{"formula": "F-43m InP(111)B on I-42d AgInS2(110)", "xc": "ML-r2SCAN+rVV10 with HSE06 band edges", "valence band offset Ev(film) − Ev(substrate) [eV]": 0.38}
{"formula": "monoclinic NdSe2 (100)/orthorhombic ZrO2 (110) heterostructure", "xc": "ML-r2SCAN+rVV10 with HSE06 band edges", "remark": "4f levels left out", "valence band offset Ev(film) − Ev(substrate) [eV]": 3.01}
{"formula": "Fm-3m HfO2(111) on P-3m1 CaMg2Bi2(10-11)", "xc": "ML-r2SCAN+rVV10 with HSE06 band edges", "valence band offset Ev(film) − Ev(substrate) [eV]": -4.89}
{"formula": "I41/amd ZrSiO4(110) on Pm-3m SrTiO3(110)", "xc": "ML-r2SCAN+rVV10 with HSE06 band edges", "valence band offset Ev(film) − Ev(substrate) [eV]": -0.64}
{"formula": "orthorhombic LaAsTe (001)/tetragonal Ba2SnO4 (001) heterostructure", "xc": "ML-r2SCAN+rVV10 with HSE06 band edges", "valence band offset Ev(film) − Ev(substrate) [eV]": 3.23}
{"formula": "F-43m ScAuSn(100) on Fd-3m Si(110), fit 2", "xc": "ML-r2SCAN+rVV10 with HSE06 band edges", "valence band offset Ev(film) − Ev(substrate) [eV]": 0.62}
{"formula": "Pm-3m RbAu(110) on P-31m SrSb2O6(10-11)", "xc": "ML-r2SCAN+rVV10 with HSE06 band edges", "valence band offset Ev(film) − Ev(substrate) [eV]": 3.71}
{"formula": "tetragonal PbBrF (001)/trigonal Se (10-10) heterostructure", "xc": "ML-r2SCAN+rVV10 with HSE06 band edges", "valence band offset Ev(film) − Ev(substrate) [eV]": -2.12}
{"formula": "P4/nmm ThOS(001) on P42/mmc PtS(112)", "xc": "ML-r2SCAN+rVV10 with HSE06 band edges", "valence band offset Ev(film) − Ev(substrate) [eV]": -1.25}
{"formula": "rhombohedral CaPdF6 (01-12)/orthorhombic Pb3O4 (100) heterostructure", "xc": "ML-r2SCAN+rVV10 with HSE06 band edges", "valence band offset Ev(film) − Ev(substrate) [eV]": -2.95}
{"formula": "tetragonal ZnCN2 (110)/tetragonal Ba2SnO4 (001) heterostructure", "xc": "ML-r2SCAN+rVV10 with HSE06 band edges", "valence band offset Ev(film) − Ev(substrate) [eV]": -0.65}
{"formula": "SiO2 (100) [P4_32_12]/cubic ZnGa2O4 (100) heterostructure", "xc": "ML-r2SCAN+rVV10 with HSE06 band edges", "valence band offset Ev(film) − Ev(substrate) [eV]": -0.40}
{"formula": "orthorhombic As2O5 (110)/rhombohedral RbHoSe2 (10-14) heterostructure", "xc": "ML-r2SCAN+rVV10 with HSE06 band edges", "remark": "4f levels left out", "valence band offset Ev(film) − Ev(substrate) [eV]": -2.81}
{"formula": "R-3m KYS2(10-14) on Pnma Sb2Se3(100), fit 2", "xc": "ML-r2SCAN+rVV10 with HSE06 band edges", "valence band offset Ev(film) − Ev(substrate) [eV]": -0.27}
{"formula": "hexagonal CdSe (10-10)/LaPO4 (001) [P2_1/c] heterostructure, fit 2", "xc": "ML-r2SCAN+rVV10 with HSE06 band edges", "valence band offset Ev(film) − Ev(substrate) [eV]": 2.76}
{"formula": "cubic Li2Se (110)/tetragonal AlGaAs2 (112) [zincblende (110)] heterostructure", "xc": "ML-r2SCAN+rVV10 with HSE06 band edges", "valence band offset Ev(film) − Ev(substrate) [eV]": -1.60}